Estimates for ideal, clean interfaces

We ran ML-predicted r²SCAN+rVV10 on P63/mmc Dy(10-10) on I4/mmm Pt2Si(112) and found that its work per unit area to separate the interface into two free surfaces is 3.95 J m-2. When P4/mmm CuAu(001) on Pbcn W2C(101) is calculated with ML-predicted r²SCAN+rVV10, the work per unit area to separate the interface into two free surfaces is 4.21 J m-2. When P-3m1 Ti2O(01-11) on Pnma PbBr2(001) is calculated with ML-predicted r²SCAN+rVV10 (remark: this method failed a lab check: work of separation), the work per unit area to separate the interface into two free surfaces is 1.23 J m-2. When TiTc(111) [Pm-3m]/TeO₂(110) [P4₁2₁2] is calculated with ML-predicted r²SCAN+rVV10 (remark: this method failed a lab check: work of separation), the work per unit area to separate the interface into two free surfaces is 4.72 J m-2. We ran ML-predicted r²SCAN+rVV10 on Cu₂MgSiS₄(010) [Pmn2₁]/BaSiO₃(001) [P2₁2₁2₁] and found that its work per unit area to separate the interface into two free surfaces is 0.42 J m-2. We ran ML-predicted r²SCAN+rVV10 on Ti₃AlC(110) [Pm-3m]/Al(111) [Fm-3m] and found that its work per unit area to separate the interface into two free surfaces is 3.59 J m-2. When Cr₅B₃(001) [I4/mcm]/Mg(0001) [P6₃/mmc] is calculated with ML-predicted r²SCAN+rVV10, the work per unit area to separate the interface into two free surfaces is 2.85 J m-2. When TiSi(001) [Pnma]/Y₂C(0001) [R-3m] is calculated with ML-predicted r²SCAN+rVV10, the work per unit area to separate the interface into two free surfaces is 2.56 J m-2.